Surrogate-model predictions

Cu at an interstitial site adjacent to substitutional Lu on the Hf site in polar orthorhombic HfO2 was studied in surrogate HSE06 (remark: shallow levels aren't counted), where its CBM-referenced depth of ε(-2/-4) equals 0.08 eV.
Gold at a silicon site beside aluminum substituting for silicon in diamond cubic Si [Fd-3m] was studied in ML-estimated HSE06 (remark: shallow levels aren't counted), where its 0/-1 transition level relative to the CBM (downward) equals 0.53 eV.